Neural-network predictions for real and hypothetical materials (not calculations)

According to ML-DFT (r2SCAN), the (12-1) surface of MgMn4FeB2 (space group Pm) has a surface energy of 1.95 J/m2.